Values estimated by a neural network for known or invented materials (not first-principles results).

Calculations on the Pt_Sc–Sc_Pt double antisite in Pt$_{2}$Sc in Fd$\bar{3}$m (charge: 0) with ML-r2SCAN yield a total energy change on exchanging the positions of two nearby atoms of 2.28 eV.
Calculations on MoZr$_{2}$C$_{3}$ in P$\bar{3}$m1 with ML-r2SCAN yield a predicted band gap of 0.00 eV.
Calculations on a-Si$_{0.59}$N$_{0.34}$O$_{0.07}$ (mass density 2.511 g cm⁻³) with ML-r2SCAN+rVV10 (remark: a learned potential made the glass) yield a formation energy per atom (E$_{form}$) of -0.80 eV per atom.
With ML-r2SCAN+D3, we obtain for amorphous Ge21As16Sb43S20 (remark: a learned potential made the glass) a formation energy per atom (ΔE$_{f}$) of -0.01 eV per atom.
Calculations on a-Al$_{0.17}$P$_{0.05}$Se$_{0.78}$ with ML-r2SCAN+rVV10 (remark: a learned potential made the glass) yield a ρ of 3.97 g/cm^3.
Calculations on a (100) slab of IrGa$_{2}$O$_{5}$ in Cmcm (from the bulk band edges) with ML-HSE06 yield a VBM depth below vacuum of 6.19 eV.
Calculations on the (001) surface of K2BaPa2O7 in I4/mmm with ML-r2SCAN yield a VBM depth below vacuum of 3.93 eV.
With ML-r2SCAN with HSE06 band edges, we obtain for the InGaP$_{2}$(001)/Sc$_{5}$Sn$_{3}$ interface (remark: this method failed a lab check) a Φ$_{Bn}$ of 0.64 eV.
With ML-r2SCAN+D3, we obtain for a-Ga$_{0.06}$As$_{0.43}$S$_{0.51}$ (remark: a learned potential made the glass) a predicted band gap E$_{g}$ excluding band-tail states of 1.78 eV.
With ML-r2SCAN with HSE06 band edges, we obtain for the ZnS(110)/PtSn$_{2}$ interface (remark: this method failed a lab check) a Φ$_{Bn}$ of 1.62 eV.
With ML-r2SCAN, we obtain for the (110) surface of AgAl3As2Te2 in P-4m2 a VBM depth below vacuum of 5.36 eV.
Calculations on amorphous W$_{0.81}$C$_{0.19}$ alloy (mass density 2.482 g cm⁻³) with ML-r2SCAN+rVV10 (remark: a learned potential made the glass) yield a formation energy per atom (E$_{form}$) of 0.52 eV per atom.
Calculations on a (11$\bar{1}$) slab of Ir$_{4}$Rh$_{3}$Co$_{2}$ in C2/m with ML-RPBE yield a C adsorption energy (RPBE) of 1.39 eV.
Calculations on Li(110) [Im$\bar{3}$m] deposited on Cu$_{2}$ZnSiTe$_{4}$(001) [I$\bar{4}$2m] with ML-r2SCAN+rVV10 with HSE06 band edges (remark: this method failed a lab check) yield a Φ$_{Bn}$ of 0.32 eV.
With ML-r2SCAN with HSE06's shift, we obtain for amorphous silicon yttrium hafnium oxynitride (Y/(Si+Y+Hf) = 0.36, Hf/(Si+Y+Hf) = 0.15, N/(N+O) = 0.5) (remark: a learned potential made the glass; this method failed a lab check) a predicted band gap energy by the Tauc method of 4.00 eV.
Calculations on SnTiS$_{3}$O$_{12}$ in R3c with ML-r2SCAN yield a static dielectric constant ε$_{0}$ of 17.2.
Calculations on Ba2Ag4Ge3Sb in P-4m2 with ML-r2SCAN yield a predicted band gap of 0.00 eV.
With ML-r2SCAN, we obtain for Hf$_{6}$Fe$_{8}$Sb$_{8}$Pd$_{5}$Rh in Cm a predicted band gap of 0.00 eV.
Calculations on Ga$_{2}$Hf$_{4}$CN$_{2}$ in Pnnm with ML-r2SCAN yield an E$_{form}$ of -1.19 eV per atom.
With ML-r2SCAN, we obtain for sodium tetrathiotantalate (Na$_{3}$TaS$_{4}$) in Fdd2 a predicted band gap of 3.03 eV.
With ML-r2SCAN+rVV10, we obtain for Cd$_{3}$Mn$_{3}$Mg$_{2}$Te$_{8}$ in C2/m a predicted band gap of 1.51 eV.
With ML-r2SCAN+D3, we obtain for a-Ge$_{0.34}$Te$_{0.31}$Se$_{0.35}$ (remark: a learned potential made the glass) a formation energy per atom (ΔE$_{f}$) of -0.06 eV per atom.
Calculations on a (112) slab of SnNb$_{2}$ in I4/mcm with ML-r2SCAN yield a surface energy σ of 1.62 J/m2.
Calculations on Cu interstitial migration in Ti$_{6}$Cu$_{2}$O$_{13}$ in C2/m (ion charge: 2, path: the easiest) with ML-HSE06 on a learned potential's paths yield an activation barrier for hopping of 0.39 eV.